In place of calculations or measurements, all entries below give a machine-learned model's estimate of what the named method would yield. Some random noise has been added.

With exchange and correlation described by estimated HSE06, the pairwise binding energy for the 1NN complex of Fe substituting for Hf with one Cu atom in an interstitial position in HfO2 (Pca21) (remark: all defects neutral) is 5.6 eV.
Estimated HSE06 puts the neutral-pair binding energy (positive when the pair is more stable than its separate neutral parts) for the nearest-neighbour configuration of the Ag_i defect and the Ta_i defect in HfZrO4 at 0.5 eV.
Estimated r2SCAN best-site segregation energy for substitutional Zn sitting between the Pt3Si film and the Ge(001) surface (remark: an idealized interface): -1.05 eV.
Turning to Ge containing the Nb_i defect attached to a complex of one vacancy and two C on adjoining lattice sites (remark: all defects neutral), the estimated HSE06 incremental interstitial binding energy amounts to 5.4 eV.
For an extra B atom between lattice sites and interstitial Na in adjacent positions in the rutile SnO2 lattice, we find the estimated HSE06 complex binding energy (sum of the two neutral formation energies minus that of the neutral pair) to be 0.5 eV.
